Estimates, from a fitted model

# ML-estimated band gap [eV]; ML-estimated thermal conductivity λ [W/(m K)]
LaCu4SbSe4 (No. 4) = 1.02, 0.73
K2La2Si3Sb2O15 = 4.87, 1.88
Rb1.9N0.1H0.48TeCl6 (Fm-3m) = 2.56, 0.451
Tl2Sn(PS3)2 = 2.30, 0.61
dysprosium chromium iron sulfide (Dy3CrFeS7) = 0.88, 1.35
Si0.2Sb0.8 = 0.31, 5.6
magnesium nickel molybdenum oxide (Mg5Ni3Mo2O14) = 2.27, 3.19
Mn0.3Zn0.7SiN2 = 3.94, 9.5
ZrO1.7S0.3 = 4.19, 5.7
K2MnGeS4 = 2.75, 1.49
Mg2V0.92P0.08BiO6 (P-1) = 2.95, 2.15
strontium lead selenide (Sr0.2Pb0.8Se) = 0.69, 0.95
Ag2In2SiS6 = 2.41, 0.72
tin gold oxide (SnAu4O7) = 1.54, 6.6
gallium copper selenide (Ga1.18Cu0.82Se2.65) = 1.45, 3.12
K2Zn0.6Cd0.4SnS4 = 2.88, 0.93
copper gallium indium sulfide (CuGa0.6In0.4S2) (No. 122) = 1.95, 3.81
rubidium oxide (Rb4O3) = 2.37, 1.15
BaTi4P6O24 = 3.50, 2.92
Cs2SnBr3Cl3 = 3.52, 0.58
copper silver iodide (Cu0.81Ag0.19I) = 2.94, 0.77
Cs3Sb1.63Bi0.37Cl9 = 2.84, 0.330
HFeGeO4 = 2.53, 5.2
Mg2GeTe4 = 0.89, 1.25